Neural-network predictions for known or invented materials.

With ML-HSE06, we obtain for a Sc_Mg center in SrMg2Te3 in P-3m1, #164 (remark: further charges may be stable) a (−1/0) level relative to the valence band maximum of 2.05 eV.
With ML-r2SCAN+rVV10, we obtain for Pb(111)/BaWO4(001) (remark: this method failed a lab check) an interface separation energy of 0.33 J m-2.
With ML-r2SCAN, we obtain for the (110) surface of Ta5SiC2 in Immm an electron work function of 4.05 eV.
With ML-r2SCAN+rVV10, we obtain for the (010) facet of Sr3LaTe4 in Cmmm, #65 an electron work function of 2.40 eV.
With ML-r2SCAN and r2SCAN+rVV10, we obtain for Rb4InBi9Se17 in Ama2, #40 an electronic part of the relative permittivity (εel) of 10.0.
Calculations on amorphous SiO2/HfO2 with an oxide layer of 75% Ga and 25% Mo with ML-r2SCAN (remark: a learned potential made the glass; this method failed a lab check; the HfO2 is largely crystalline) yield a threshold voltage shift ΔVth of 0.092 V.
Calculations on β-Al1.5Ga0.5O3/β-Al1.5In0.5O3 on β-In0.25Ga1.75O3(010) with an ML model of a dielectric-dependent hybrid with spin–orbit coupling (remark: this method failed a lab check) yield a conduction band discontinuity ΔEc (positive if higher in β-Al1.5In0.5O3) of -0.56 eV.
With ML-r2SCAN+rVV10, we obtain for RbLiMnSe2 in I-4m2, #119 (remark: without LO-TO splitting) an ω_max(Γ) of 356 cm⁻¹.
With ML-r2SCAN+U, we obtain for BaCaCu(PO4)2 in P-1, #2 a bulk elastic modulus of 74 GPa.
With ML-r2SCAN+rVV10, we obtain for monolayer α-In2Se3 (octahedral In down) on IrTe2 a work of separation without relaxation of 0.33 J m-2.
With ML-r2SCAN, we obtain for the (210) facet of MgIr5Al4 in P4/mmm, #123 an electron work function of 4.54 eV.
With ML-HSE06, we obtain for a Li_Ca center in RaCaO2 in Pnma, #62 (remark: further charges may be stable) a (0/+1) level relative to the valence band maximum of 0.32 eV.
With ML-r2SCAN, we obtain for a-Co-B-Si-Ti (15 at.% B, 7 at.% Si and 4 at.% Ti, balance Co) (remark: a learned potential made the glass) a mass density ρm of 7.97 g/cm^3.
With ML-r2SCAN, we obtain for La3GaNiSbPt in C2/m, #12 a heat of formation of -0.97 eV per atom.
With ML-r2SCAN, we obtain for amorphous HfO2 with a BiPt overlayer (remark: a learned potential made the glass) an ideal work of separation with unrelaxed surfaces of 0.23 J m-2.
With ML-HSE06, we obtain for the (10-1) facet of Y2FeCrO6 in P21/c, #14 (from the bulk band edges) an E_vac − E_VBM of 6.01 eV.